Estimates, from a fitted model

Columns: ML-estimated temperature of fusion [K]; ML-estimated enthalpy of formation [eV/atom]; ML-estimated volume per atom V₀ [Å^3]
Gd2.97Nd0.03Sb5O12 is 1382 -2.4 16.4
Ge3Zr2 is 1828 -0.77 18.2
Ag2FeGeSe4 (I-42m) is 961 -0.29 24
AuBe5Nb3Y3 is 1596 -0.20 16.9
CuNb3 is 1665 0.00 16.6
Ag8O6Zr is 1252 -0.9 15.0
La3SiAgTe7 (P63) is 1381 -1.2 31
Cl19Cs6Eu2La3 is 1068 -2.6 35
DyMg12 (I4/mmm) is 918 -0.03 24
BrCl is 219 -0.12 31
Rb3PrI6 (Fm-3m) is 905 -1.7 49
Li2HfCl6 is 857 -2.1 22
I23Sr6 is 660 -1.2 44
Sc8TlH9C9 is 1341 -0.58 10.6
F23K9Mn7 is 1209 -3.0 15.1
I4Zr is 707 -1.0 41